Values estimated by a neural network for materials that may not exist.

Crystal	Space group	Theory	ρ(300 K) [μΩ-cm]
CrAg	Pm-3m	ML-r2SCAN	13.7
Ag5S4	I4/m	ML-PBEsol	63
SrAg5	P6/mmm	ML-PBEsol+SOC	8.6
AgCu14Ca6Li3	P4/nmm	ML-r2SCAN	12.6
ReTaTi4	C2/m	ML-r2SCAN	54
Pt4SrSi12	Im-3	ML-r2SCAN	77
BaNa2	P63/mmc	ML-r2SCAN	39.8
AlAs2	P6222	ML-r2SCAN	41.9
Ga8PdLa2	P4/mmm	ML-r2SCAN	33.5
MnCo5	Cmmm	ML-PBEsol	7.2
U14Y6C7N	P-6m2	ML-r2SCAN	141
Cd2Hf3B4	P-3m1	ML-PBEsol	17.5